Estimates from a network trained on simulations (not simulated directly).

Q: What does ML-r2SCAN give for a neutral vacancy on the nitrogen sublattice in CuHf4N3 [R-3m] (N-rich)?
A: The ΔEf is 3.6 eV.

Q: What does ML-r2SCAN give for a neutral vacancy on the zinc sublattice in YCoZn2 [Cmcm] (Zn-rich)?
A: The ΔEf is 1.3 eV.

Task: estimate the ML-r2SCAN result for a neutral vacancy on the nitrogen sublattice in K4Pa3NpN8 [R-3m] (N-rich).
Answer: ΔEf 3.1 eV

Q: What does ML-r²SCAN+rVV10 give for a neutral vacancy on the tellurium sublattice in Sn3GeTe4 [R3m] (Te-rich)?
A: The ΔEf is 2.1 eV.

Task: estimate the ML-r2SCAN result for a neutral vacancy on the vanadium sublattice in barium pyrovanadate [P-1] (V-rich).
Answer: ΔEf 11.5 eV

Q: What does ML-r2SCAN give for a neutral vacancy on the calcium sublattice in calcium fluoride phosphate [P6_3/m] (Ca-rich)?
A: The ΔEf is 11.2 eV.

Task: estimate the ML-r²SCANh result for a neutral vacancy on the sulfur sublattice in SrEr2S4 [Pnma] (S-rich).
Answer: ΔEf 4.9 eV

Q: What does ML-r2SCAN give for a neutral vacancy on the barium sublattice in BaCa(SO4)2 [P-3m1] (Ba-rich)?
A: The ΔEf is 12.0 eV.

Task: estimate the ML-r2SCAN result for a neutral vacancy on the selenium sublattice in KAsSe2 [Cc] (Se-rich).
Answer: ΔEf 1.1 eV

Q: What does ML-r2SCAN give for a neutral vacancy on the tin sublattice in Ca4Fe2Sn2O11 [Cc] (Sn-rich)?
A: The ΔEf is 7.7 eV.

Task: estimate the ML-r²SCAN+rVV10 result for a neutral vacancy on the tellurium sublattice in LiTh2Ag4BiTe9 [Pm] (Te-rich).
Answer: ΔEf 0.8 eV

Task: estimate the ML-r²SCAN+U result for a neutral vacancy on the oxygen sublattice in CsLiO [Cmce] (O-rich).
Answer: ΔEf 5.5 eV

Q: What does ML-r²SCAN+U give for a neutral vacancy on the oxygen sublattice in Pb3MnO4 [P6_3/m] (O-rich)?
A: The ΔEf is 3.6 eV.

Q: What does ML-r2SCAN give for a neutral vacancy on the calcium sublattice in CaNb2RhO6 [R3m] (Ca-rich)?
A: The ΔEf is 3.7 eV.

Q: What does ML-r2SCAN give for a neutral vacancy on the sulfur sublattice in yttrium sesquisulfide [Fddd] (S-rich)?
A: The ΔEf is 4.7 eV.

Q: What does ML-r²SCAN+rVV10 give for a neutral In vacancy in In2SnTe4 [C2/m] (In-rich)?
A: The ΔEf is 1.2 eV.

Task: estimate the ML-r²SCAN+rVV10 result for a neutral vacancy on the nitrogen sublattice in Y4ThN5 [R-3m] (N-rich).
Answer: ΔEf 4.2 eV

Q: What does ML-r2SCAN give for a neutral vacancy on the nickel sublattice in Nb22Al2Ni7 [F222] (Ni-rich)?
A: The ΔEf is 2.6 eV.

Q: What does ML-r2SCAN give for a neutral F vacancy in Mg3Pd3Cl4F8 [P-1] (F-rich)?
A: The ΔEf is 4.4 eV.

Task: estimate the ML-r²SCAN+rVV10 result for a neutral vacancy on the tellurium sublattice in Y4TeSe3 [P6_3/mmc] (Te-rich).
Answer: ΔEf 3.9 eV

Q: What does ML-HSE06 give for a neutral vacancy on the oxygen sublattice in RbNaTa2Te2O12 [C222_1] (O-rich)?
A: The ΔEf is 2.2 eV.

Task: estimate the ML-r2SCAN result for a neutral N vacancy in HfNb2N2 [R-3m] (N-rich).
Answer: ΔEf 3.2 eV

Q: What does ML-r²SCAN+rVV10 give for a neutral In vacancy in InGeAsS [P3m1] (In-rich)?
A: The ΔEf is 2.5 eV.

Task: estimate the ML-r2SCAN result for a neutral Sr vacancy in Sr4Nb2Zn3SiO14 [C2] (Sr-rich).
Answer: ΔEf 9.1 eV